Surrogate-model predictions

ML-r2SCAN+rVV10 run on Fm-3m PbF2(110) on Fm-3m SrCl2(110) finished: work of separation = 0.54 J m-2
ML-r2SCAN+rVV10 run on cubic barium zirconate (100)/trigonal titanium disulfide (0001) finished: work of separation = 0.61 J m-2